# Estimates from a network trained on simulations for materials that may not exist

Calculations on V$_{\mathrm{Be}}$ in CaMgBe$_2$Te$_4$ in I-4 with ML-r2SCAN+rVV10 with HSE06 band edges (remark: further charges may be stable) yield a (0/-) acceptor level above the valence band of 0.76 eV.
Calculations on Mn$_{10}$Co$_{20}$Ni$_3$Sb$_{15}$ in Pbcn with ML-DFT (r2SCAN) yield an E$_{form}$ of -0.11 eV/atom.
With an ML model of a dielectric-dependent hybrid + SOC, we obtain for the junction between PbSnO$_3$ and LaScO$_3$, coherently strained to (001)-oriented K$_{0.5}$Ag$_{0.5}$TaO$_3$ (remark: this method failed a lab check) a valence-band offset (PbSnO$_3$ minus LaScO$_3$) of 0.47 eV.
Calculations on a-Si$_{0.54}$Te$_{0.46}$O$_2$ with ML-r2SCAN+rVV10 (remark: a learned potential made the glass) yield a mass per unit volume of 3.96 g/cm3.
Calculations on Ag$_3$SbO$_3$ in R-3 with ML-DFT (r2SCAN) (remark: without LO-TO splitting) yield a highest-frequency Γ mode without LO–TO splitting of 598 cm^-1.
Calculations on NaNbF$_6$ in P-31c with ML-G0W0 with spin-orbit coupling yield a predicted VBM–CBM gap of 10.45 eV.
Calculations on La$_3$Sc$_7$ in Cmcm with ML-DFT (r2SCAN) yield a bulk modulus B$_0$ of 40.2 GPa.
Calculations on the (10-1) surface of TbHoH2S2O2 in P21/m with ML-DFT (r2SCAN) yield a surface energy of 0.57 J/m².
Calculations on a single Ir ↔ Eu site swap in Eu$_3$GaIr$_4$O$_{12}$ in Pnma (charge: 0) with ML-DFT (r2SCAN) yield an antisite pair formation energy (nearby sites) of 2.98 eV.
Calculations on a (001)-oriented surface of Ba$_2$MgGeTe$_4$ in I-42m (from the bulk band edges) with ML-r2SCAN+rVV10 yield an ionisation energy of 4.78 eV.
Calculations on BiOBr(001) grown on AcBr$_3$(10-10) with ML-r2SCAN+rVV10 (remark: this method failed a lab check) yield a work of interfacial separation of 0.18 J/m².
Calculations on InOs3Ga4 in Cmcm with ML-DFT (r2SCAN) yield a predicted VBM–CBM gap of 0.00 eV.
With ML-DFT (r2SCAN), we obtain for a (111)-oriented surface of ZrPt$_5$Al in P4/mmm a work function Φ of 4.86 eV.
Calculations on Na$_2$FeGeS$_4$ in P1 with ML-DFT (r2SCAN) (remark: without LO-TO splitting) yield a highest-frequency Γ mode without LO–TO splitting of 385 cm^-1.
Calculations on Mg6Fe10O21 in P-3 with ML-r2SCAN+U yield a predicted VBM–CBM gap of 1.72 eV.
Calculations on K$_2$Na$_3$Se$_{10}$ in C222$_1$ with ML-hybrid DFT (HSE06) yield a predicted VBM–CBM gap of 0.96 eV.